formula  space group  theory  compression modulus [GPa]
Sr2Al2Zn15  Cmc21  ML-DFT-PBEsol  74
Hf2Ta2GeBC  R3m  ML-DFT (r2SCAN)  202